Estimated by a model fitted to DFT

We ran surrogate r2SCAN on In migration by the vacancy mechanism in Nb (Im-3m) (bcc, on Nb's site, paired with a vacancy of Nb) and found that its migration barrier is 1.07 eV.
When Ag_Zn-Na_Zn in zinc-blende ZnS is calculated with surrogate HSE06, the binding energy Eb for (Ag_Zn–Na_Zn)^{2-} from Ag_Zn^{-} + Na_Zn^{-} (positive if bound) is -0.4 eV.